Learned estimates of DFT results for materials that may not exist (not calculations):

Q: What does ML-r²SCAN give for Dy3ScCd2SeS7 (P-1, triclinic)?
A: The ε∞ is 6.44.

Q: What does ML-r2SCAN+rVV10 with HSE06 band edges give for P63/mmc Ti(10-11) on P21 HfZrO4(001) [ferroelectric hafnia (100)] (remark: this method failed a lab check)?
A: The Schottky barrier height for electrons is 1.14 eV.

Q: What does ML-r2SCAN+rVV10 give for amorphous 26Ga2O3-47.3ZnO-16.8In2O3-9.9Al2O3 (mol%) (remark: a learned potential made the glass)?
A: The ΔEf is -1.99 eV per atom.

Q: What does ML-r²SCAN give for Hf7Be2V7Cu4O37 (C2/c, monoclinic)?
A: The CBM effective mass is 15.5 m_0.

Task: estimate the ML-r²SCAN result for the (010) surface of NiLu4ON4 (Imm2).
Answer: E_surf 1.31 J/m^2

Q: What does ML-r2SCAN+rVV10 give for Ca2C2Te(011) (Pnma, orthorhombic)?
A: The E_surf is 0.59 J/m^2.

Task: estimate the ML-r2SCAN with HSE06 band edges result for the C_S defect in TlCoNpS3 (Cmcm, orthorhombic) (in the growth regime where the defect forms most readily) (remark: further charges may be stable).
Answer: midgap formation energy 3.63 eV

Task: estimate the ML-r²SCAN result for Pd7Ir5 (C2/m, monoclinic).
Answer: estimated bandgap energy 0.00 eV

Q: What does ML-r2SCAN, quasi-harmonic to first order give for Mg3BN3 (P63/mmc)?
A: The average linear CTE at 300 K (r2SCAN) is 6.8 ppm/°C.

Q: What does ML-r2SCAN with HSE06's shift give for amorphous Ge20Sn11Se69 (remark: a learned potential made the glass; this method failed a lab check)?
A: The estimated Tauc gap is 1.42 eV.

Q: What does ML-r2SCAN with hybrid band edges give for 1L-MoTe2 with an Al0.6Pr0.4O1.5 overlayer (remark: a learned potential made the glass; this method failed a lab check; 4f levels left out)?
A: The conduction band offset (Al0.6Pr0.4O1.5 minus MoTe2) is 2.46 eV.

Task: estimate the ML-GGA-PBEsol result for GaTiCN (P3m1, trigonal).
Answer: ΔEf -0.68 eV per atom

Task: estimate the ML-r²SCAN result for Ra3Ge2S2(001) (P2/c, monoclinic).
Answer: E_surf 0.36 J/m^2

Q: What does ML-r2SCAN+rVV10 give for 2L-TaZr2Te2 (remark: this method failed a lab check)?
A: The W_sep is 0.407 J/m^2.

Task: estimate the ML-r2SCAN+rVV10 result for a single manganese impurity atom in Sb (R-3m, rhombohedral).
Answer: heat of solution with respect to the pure elemental solute 0.63 eV

Task: estimate the ML-r2SCAN+U and HSE06 result for ZnSc2GeO6 (P-1, triclinic).
Answer: ε(0) 13.1

Q: What does ML-r2SCAN+rVV10 with HSE06 band edges give for the YF3 (010)–CuPd (110) interface?
A: The Schottky barrier height for electrons is 4.15 eV.

Q: What does ML-r²SCAN give for TiSi2(118) (I41/amd, tetragonal)?
A: The E_vac − EF is 4.40 eV.

Q: What does ML-r2SCAN and r2SCAN+rVV10 give for Ba3AsP (Pmm2, orthorhombic)?
A: The ε(0) is 21.3.

Q: What does ML-DFT-LDA give for VAl3(111) (Pm-3m, cubic)?
A: The E_vac − EF is 4.62 eV.

Task: estimate the ML-r2SCAN and r2SCAN+rVV10 result for LiAl5Se8 (P-42m, tetragonal).
Answer: ε(0) 7.8

Q: What does ML-r2SCAN+rVV10 give for P8H16Se2S4 (P21/c, monoclinic)?
A: The ΔEf is -0.18 eV per atom.

Q: What does ML-r2SCAN+rVV10 give for the TiAl-terminated Ti3AlC (001)–Sb (0001) interface (remark: this method failed a lab check)?
A: The ideal work of separation is 1.42 J/m^2.

Q: What does an ML model of the study of adsorption in HSE06 (starting from r2SCAN+rVV10's structures) give for MgAl2SnN4(102) (I-42m, tetragonal)?
A: The E_ads(O) from HSE06 is 1.35 eV.

Task: estimate the ML-r²SCAN result for amorphous Al73La27 (remark: a learned potential made the glass).
Answer: mass per unit volume 4.43 g/cc

Task: estimate the ML-r2SCAN with HSE06's shift result for amorphous La63Bi37 oxide (remark: a learned potential made the glass; this method failed a lab check).
Answer: estimated Tauc gap 3.37 eV

Task: estimate the ML-r2SCAN, quasi-harmonic to first order result for Hf4Os3Au (Im-3m, cubic).
Answer: average linear CTE at 300 K (r2SCAN) 7.1 ppm/°C

Task: estimate the ML-r2SCAN+rVV10 result for the CaZrO3 (001)–Al (001) interface (remark: this method failed a lab check).
Answer: ideal work of separation 1.32 J/m^2

Task: estimate the ML-r²SCAN result for Au6ZnIn5(100) (Cmmm, orthorhombic).
Answer: E_vac − EF 4.41 eV

Task: estimate the ML-r²SCAN result for NaRh2H7 (Cmmm, orthorhombic).
Answer: ΔEf -0.14 eV per atom

Q: What does an ML model of a learned potential give for amorphous 75.8SiO2-21.7Al2O3-2.5Ta2O5 (mol%)?
A: The density (d) is 2.57 g/cc.

Task: estimate the ML-r²SCAN result for Rb2SrBePS5 (P-1, triclinic) (remark: without LO-TO splitting).
Answer: top zone-centre optical mode 665 1/cm